Surrogate-model predictions

I4/m Nb4N5(001) on Pm-3m SmRh(100) by surrogate r2SCAN+rVV10 → work of separation 3.4 J m-2